{"compound": "amorphous Sn49Ga26In25 oxide", "method": "ML-r2SCAN+rVV10", "remark": "a learned potential made the glass", "E_form [eV atom⁻¹]": -1.82}
{"compound": "Co-B-Zr-Nb glass (27 at.% B, 15 at.% Zr and 4 at.% Nb, balance Co)", "method": "ML-DFT (r2SCAN)", "remark": "a learned potential made the glass", "E_form [eV atom⁻¹]": -0.17}
{"compound": "amorphous Fe71B12Ti11Hf6", "method": "ML-DFT (r2SCAN)", "remark": "a learned potential made the glass", "E_form [eV atom⁻¹]": 0.01}
{"compound": "amorphous hafnium lanthanum scandium oxide (Hf0.44La0.31Sc0.25O1.72)", "method": "ML-r2SCAN+rVV10", "remark": "a learned potential made the glass", "E_form [eV atom⁻¹]": -3.77}